Surrogate-model predictions

* polar orthorhombic HfO$_{2}$ (space group Pca2$_{1}$), pair made of the oxygen self-interstitial and a lutetium substitutional on hafnium (O$_\text{i}$–Lu$_\text{Hf}$): ML-estimated HSE06 hybrid DFT binding energy (> 0 is attractive) for (Lu$_\text{Hf}$–O$_\text{i}$)$^{1+}$ from Lu$_\text{Hf}^{1-}$ + O$_\text{i}^{2+}$ 0.72 eV
* diamond cubic Si (space group Fd-3m), interstitial F next to interstitial Na: surrogate HSE06 hybrid DFT (remark: shallow levels aren't counted) (2+/0) defect level above the top of the valence band 0.32 eV